Machine-learning estimates for known or invented materials:

formula  theory  remark  conduction band offset (Ga0.7Al0.3O1.29N0.14 relative to WS2) [eV]
monolayer WS2–amorphous Ga0.7Al0.3O1.29N0.14 interface  ML-r2SCAN with hybrid band edges  a learned potential made the glass; this method failed a lab check  0.20